# Machine-learning estimates for possibly hypothetical materials

Formula; Symmetry; Case; Theory; Result
Mn3Fe4Al(001); I4/mmm; -; ML-RPBE; RPBE adsorption energy of N -1.52 eV
LaCo5Si3; Cmcm; (010) surface; ML-RPBE; RPBE adsorption energy of Cl -1.92 eV
TbTa9Cu5Rh15; Amm2; (100) surface; ML-RPBE; RPBE adsorption energy of H -0.60 eV
Sr2ScNi6Ge5(0001); P6_3/mmc; -; ML-RPBE; RPBE adsorption energy of H -0.45 eV
GaRh3; C2/m; (001) surface; ML-RPBE; RPBE adsorption energy of Cl -0.74 eV
Ca2Pt2In(001); Immm; -; ML-RPBE; RPBE adsorption energy of H -0.11 eV
MgGa6CuAg2(0001); P3m1; -; ML-DFT (r2SCAN); DFT-r2SCAN CO adsorption energy -0.53 eV
CaGe2S5(001); Cmce; -; an ML model of the study of adsorption in HSE06+D4 (starting from r2SCAN's structures); ΔE_ads(OH) at the HSE06-D4 level 1.32 eV
LaScO3(01-12); R-3c; -; an ML model of the study of adsorption in HSE06 (starting from r2SCAN's structures); chlorine adsorption energy calculated with the HSE06 hybrid functional -0.27 eV
HoFe5P3(110); Pnma; -; ML-RPBE; RPBE adsorption energy of S -2.20 eV
ScCo6Ge6(10-10); P-6m2; -; an ML model of the study of adsorption in HSE06 (starting from r2SCAN's structures); nitrogen adsorption energy calculated with the HSE06 hybrid functional -0.55 eV
ZrMoN2(121); Pnma; -; ML-RPBE; RPBE adsorption energy of N -0.76 eV